- Cs3PbZn2F9 (space group P-3m1), F vacancy: ML-DFT-HSE06 (remark: further charges may be stable) (0/1-) charge transition level above the VBM 4.51 eV
- spinel Y2MgSe4, vanadium-on-magnesium substitution: ML-DD-RSH-CAM (remark: further charges may be stable) (0/1-) charge transition level above the VBM 2.68 eV
- Mg4Nb2O9 (space group P-3c1), Mo on Nb's site: ML-DFT-HSE06 (remark: further charges may be stable) (0/1-) charge transition level above the VBM 4.24 eV
- ordered Rb0.5K0.5ZnSb (space group P-3m1, #164), neodymium-on-potassium substitution (Nd_{K}): ML-DFT-HSE06 (remark: further charges may be stable; 4f levels left out) (0/1-) charge transition level above the VBM 1.30 eV
- stannite-type silver zinc tin sulfide, silver-on-zinc antisite defect (Ag_{Zn}): ML-DD-RSH-CAM (remark: further charges may be stable) (0/1-) charge transition level above the VBM 0.50 eV
- chalcopyrite copper aluminum telluride, tellurium-on-aluminum antisite defect (Te_{Al}): ML-DFT-HSE06 (remark: further charges may be stable) (0/1-) charge transition level above the VBM 0.89 eV
- barium pyrovanadate (space group C2/m, #12), vanadium vacancy (Vac_{V}): ML-DFT-HSE06 (remark: further charges may be stable) (0/1-) charge transition level above the VBM 2.73 eV
- Cs5Nb2S4Br9 (space group Immm, #71), bromine vacancy (V_{Br}): ML-r²SCAN+rVV10 with HSE06 band edges (remark: further charges may be stable) (0/1-) charge transition level above the VBM 1.42 eV